Machine-learning estimates for materials that may not exist.

TiSi2 (021) (Cmcm) on top of grossite CaAl4O7 (110) was studied in ML-r²SCAN+rVV10 (remark: this method failed a lab check), where its work of separation equals 1.43 J/m². Within ML-r²SCAN with HSE06's shift, amorphous Al52Y35Hf13 oxynitride with 24% N (remark: a learned potential made the glass; this method failed a lab check) is found to have an estimated Tauc gap of 4.27 eV. Within ML-DFT (r2SCAN), amorphous SiO2-La2O3-TiO2-Ta2O5 (molar ratio 43.5:18.6:32.3:5.6) (remark: a learned potential made the glass) is found to have a static dielectric constant of 15.7. C16H12P2O5Zn (P21, no. 4) was studied in ML-r²SCAN+rVV10, where its mean electron mass equals 5.9 electron masses.